Estimated by a model fitted to DFT

Compound; Functional; Remark; Work of separation [J/m²]
Co(0001) on top of ZnWO4(010) (wolframite structure); surrogate r²SCAN+rVV10; this method failed a lab check: a work of adhesion's change between two substrates; 1.04
Ca(111) on TiSi2(001) (C49 structure); surrogate r²SCAN+rVV10; this method has passed no lab check, and failed one on pairs that react; 1.86
I4/mmm In(001) on Fm-3m Co2MnSi(111); surrogate r²SCAN+rVV10; -; 2.84
Pnma NiGe(101) on I4/mmm La2O2Te(103); surrogate r²SCAN+rVV10; this method failed a lab check: work of separation; 1.1
Ir2P(110)/SrAgP(10-10) interface; surrogate r²SCAN+rVV10; this method failed a lab check: work of separation; 1.77
Cmce Bi2TeO6(010) on R-3c NdAlO3(01-12); surrogate r²SCAN+rVV10; -; 2.07
ThTe(100)/RbErS2(10-11) interface; surrogate r²SCAN+rVV10; this method failed a lab check: work of separation; 1.35
TiO2(101) (I41/amd)/TlI(010) interface; surrogate r²SCAN+rVV10; -; 0.33
P63/mmc Dy(10-11) on P63/mmc BaNiO3(10-10); surrogate r²SCAN+rVV10; this method failed a lab check: work of separation; 3.97
Dy(0001)/MoP(10-11) interface; surrogate r²SCAN+rVV10; -; 3.72
R-3 CaSnO3(10-14) on Pnma YScO3(001); surrogate r²SCAN+rVV10; -; 2.46
Re(0001) on top of MoN(10−11) (δ-MoN structure); surrogate r²SCAN+rVV10; this method has passed no lab check, and failed one on pairs that react; 4.7
PaIr3(110)/TiPtGe(110) interface; surrogate r²SCAN+rVV10; this method failed a lab check: work of separation; 4.57
TiAl(101) on Ni2B(101) (CuAl2 structure); surrogate r²SCAN+rVV10; this method has passed no lab check, and failed one on pairs that react; 4.54
ThSe(100)/Hf3AlN(001) interface; surrogate r²SCAN+rVV10; -; 1.56
Im-3m W(100) on R-3m NaHF2(01-12); surrogate r²SCAN+rVV10; this method failed a lab check: work of separation; 0.79
Dy(0001)/Ti2AlN(0001) interface; surrogate r²SCAN+rVV10; -; 3.21
Mo3B2(110)/Os(10-11) interface; surrogate r²SCAN+rVV10; -; 6.68
Pd2Ge(10-10)/SrS(100) interface; surrogate r²SCAN+rVV10; this method failed a lab check: work of separation; 0.99
Ti(10-10)/YPO4(100) interface; surrogate r²SCAN+rVV10; this method failed a lab check: work of separation; 1.58
Na(110) on top of Ti2N(101) (anti-rutile structure); surrogate r²SCAN+rVV10; this method has passed no lab check, and failed one on pairs that react; 1.05
Ir(110)/V2C(010) interface; surrogate r²SCAN+rVV10; -; 5.79
hexagonal NbN(10-10)/CuGaTe2(110) interface; surrogate r²SCAN+rVV10; this method failed a lab check: work of separation; 0.47
SrS2(001)/ZnCr2O4(100) interface; surrogate r²SCAN+rVV10; -; 2.14
I4/mcm Nb5Si3(110) on F-43m BeSe(100); surrogate r²SCAN+rVV10; this method failed a lab check: work of separation; 2.01
Fd-3m ZrMo2(111) on P63mc GaN(10-10); surrogate r²SCAN+rVV10; this method failed a lab check: work of separation; 3.23
Pnma Ni2Si(100) on C2/m Ca3V2O8(100); surrogate r²SCAN+rVV10; this method failed a lab check: work of separation; 1.27
NbGa3(101)/NbAu2(10-11) interface; surrogate r²SCAN+rVV10; -; 3
PtSe2(0001)/ZrSe3(001) interface; surrogate r²SCAN+rVV10; this method failed a lab check: work of separation; 0.31
P63/mmc Nb2AlC(0001) on P6/mmm YGa2(11-20); surrogate r²SCAN+rVV10; -; 3.64
GaPO4(10-12)/FeP2(010) interface; surrogate r²SCAN+rVV10; -; 1.32
LaGaO3(001)/ZnAl2O4(110) interface; surrogate r²SCAN+rVV10; -; 3.03